Estimated by a model fitted to DFT

Formula & Theory & Remark & Work of separation [J/m²] \\
\hline
Sr(111) deposited on Ni$_{2}$B(101) & ML-estimated r2SCAN+rVV10 & this method has passed no lab check, and failed one on pairs that react & 2.66 \\
I4/mmm NbGa3(001) on I4/mcm Ir3Si(001) & ML-estimated r2SCAN+rVV10 & - & 5.17 \\
Pm-3m BaZrO3(100) on I4/mmm Sr4As2O(001) & ML-estimated r2SCAN+rVV10 & - & 1.41 \\
cubic CdSe(100) covered by HfTe$_{3}$(001) & ML-estimated r2SCAN+rVV10 & this method failed a lab check: work of separation & 0.32 \\
Fm-3m ErSb(100) on Fm-3m Co(111) & ML-estimated r2SCAN+rVV10 & - & 2.38 \\
GaF$_{3}$(11$\bar{2}$0) covered by BiSe$_{2}$(10$\bar{1}$) & ML-estimated r2SCAN+rVV10 & - & 0.57 \\
P6/mmm TiB2(10-11) on Fm-3m Pt(100) & ML-estimated r2SCAN+rVV10 & - & 5.04 \\
Ru(10$\bar{1}$0) covered by Hf(10$\bar{1}$0) & ML-estimated r2SCAN+rVV10 & - & 5.63 \\
Au(111) deposited on MoO$_{2}$($\bar{1}$01) & ML-estimated r2SCAN+rVV10 & this method has passed no lab check, and failed one on pairs that react & 0.58 \\
Fm-3m HoTe(100) on P63/mmc V2AlC(10-10) & ML-estimated r2SCAN+rVV10 & - & 1.33 \\
Cu(001) deposited on InTaO$_{4}$(010) & ML-estimated r2SCAN+rVV10 & this method failed a lab check: a work of adhesion's change between two substrates & 1.47 \\
C2/c ZnSiO3(100) on R-3m AgScO2(11-20) & ML-estimated r2SCAN+rVV10 & - & 1.55 \\
Ag$_{2}$BaGeS$_{4}$(001) covered by SnO$_{2}$(100) & ML-estimated r2SCAN+rVV10 & - & 0.79 \\
Pt$_{3}$Si(110) covered by CrSb(0001) & ML-estimated r2SCAN+rVV10 & - & 3.01 \\
P2/c ZnWO4(110) on Fm-3m Tl2PtCl6(111) & ML-estimated r2SCAN+rVV10 & - & 0.5 \\
I4/mmm VNi3(112) on Im-3m Nb(110) & ML-estimated r2SCAN+rVV10 & - & 4.8 \\
V$_{3}$Sn(100) covered by α-W(100) & ML-estimated r2SCAN+rVV10 & - & 5.75 \\
I4/mmm TaNi2(001) on R-3m GeSb2Te4(0001) & ML-estimated r2SCAN+rVV10 & this method failed a lab check: work of separation & 1.84 \\
Pm-3m LaSn3(110) on P4/nmm ThOSe(001) & ML-estimated r2SCAN+rVV10 & this method failed a lab check: work of separation & 0.76 \\
ThNi$_{2}$(10$\bar{1}$0) covered by LaRh$_{2}$(110) & ML-estimated r2SCAN+rVV10 & - & 3.96 \\
LaRu$_{2}$(111) covered by WN(10$\bar{1}$0) & ML-estimated r2SCAN+rVV10 & - & 2.34 \\
AlB2-type YSi$_{2}$(10$\bar{1}$0) covered by CrB$_{4}$(100) & ML-estimated r2SCAN+rVV10 & - & 3.8 \\
HfIr$_{3}$(111) covered by TaMoN(001) & ML-estimated r2SCAN+rVV10 & - & 2.87 \\
Nb$_{5}$N$_{6}$(10$\bar{1}$0) covered by TbZn(110) & ML-estimated r2SCAN+rVV10 & - & 3.5 \\